Please note that all values here are machine-learned estimates of the indicated method's results, not actual calculations or measurements. Some random noise has been added.

If you need the interfacial segregation energy for the Al_Si substitutional defect placed at the Lu-on-Si(111) interface (remark: an idealized interface), ML-r2SCAN gives -1.46 eV.
The value we adopt for the ML-r2SCAN+rVV10 work of separation (relaxed, with the impurity staying on whichever surface gives the lower energy) of the Ga(010)/polar orthorhombic hafnia-type ZrO2(110) interface after the addition of 9.0 atoms/nm² of O (remark: this method failed a lab check: a work of adhesion's change between two substrates) is 2.1 J/m2.
Based on ML-r2SCAN, the bulk-to-interface transfer energy (dopant energy at the best interface site minus that in the semiconductor) for an extra Li atom between lattice sites sitting between the Al film and the Ge(111) surface (remark: an idealized interface) is estimated at -0.2 eV.
Entry for a single In atom replacing Al adjacent to interstitial N in α-Al2O3: ML-HSE06 defect-pair binding energy (all species neutral, positive for attraction) = 0.9 eV.
ML-r2SCAN interfacial segregation energy for an interface between Zr2Ag and Si(001) containing an interstitial Sc atom (remark: an idealized interface): -2.6 eV.
The ML-r2SCAN value of the relaxed separation energy per unit area for an interface holding a sheet density of 9.5e14 Cl atoms per cm² between Nb(110) and BaO-ended BaTiO3(001) (cubic perovskite structure) (remark: not checked against measurements) is 0.2 J/m².
According to ML-r2SCAN, the relaxed interfacial work of separation for the Ni(111)/ZnAl2O4(001) (spinel structure) interface after the addition of C at 3.8 atoms per nm² (remark: not checked against measurements) equals 1.15 J/m2.
The ML-HSE06 data give the defect-pair binding energy (all species neutral, positive for attraction) for the 1NN complex of an interstitial Co atom with interstitial Zr in Ge as about 1.9 eV.
We consider GaSb (F-43m) containing one Be atom in place of a host Ga atom and an interstitial Mn atom as nearest neighbours, for which the ML-HSE06 complex binding energy (sum of the two neutral formation energies minus that of the neutral pair) is about 1.4 eV.
If ML-r2SCAN is used for the interface between W(110) and Hf-ended SrHfO3(101) (orthorhombic perovskite structure) containing H impurities at 7.5e14 cm⁻² (remark: not checked against measurements), the resulting work of separation (relaxed, with the impurity staying on whichever surface gives the lower energy) is about 0.6 J/m2.
ML-HSE06 | the first-neighbour pair formed by an interstitial O atom and the Se-on-O substitution in α-Al2O3 | pair binding strength (energy by which the neutral pair lies below its separate neutral constituents) | 0.11 eV
Question: For Cl at an interstitial site at an interface site in the Sb/Ge(110) stack (remark: an idealized interface), what is the bulk-to-interface transfer energy (dopant energy at the best interface site minus that in the semiconductor) in ML-r2SCAN? Answer: -3.61 eV.
The ML-HSE06 prediction for the pair binding energy of a pair of adjacent defects in SiGe, ordered as zinc blende (the real alloy is random) comprising an extra S atom between lattice sites and the V_Ge defect (remark: all defects neutral) is 3.1 eV.
Our ML-HSE06 estimate of the pair stabilization energy (energy saved by combining two neutral defects into a neutral complex) for the nearest-neighbour pair of Li on the Mg sublattice and the Zr-on-Mg substitution in MgO (Fm-3m) is 5.9 eV.
Here the interfacial segregation energy for N at a site normally held by Si placed at the amorphous Y2O3-on-Si(001) interface (remark: an idealized interface; a learned potential made the glass) is given by ML-r2SCAN as -1.8 eV.
Based on ML-HSE06, the binding energy of the added interstitial for the defect in Ge (Fd-3m) made by adding Cr at an interstitial site to a cluster of two P substituted next to a vacancy (remark: all defects neutral) is estimated at 3.71 eV.
Property: binding energy (drop in energy from two distant neutral defects to one neutral pair); system: the Cd-on-Sn substitution and substitutional F on the O site in adjacent positions in the SnO (P4/nmm) lattice; ML-HSE06 value: 0.69 eV.
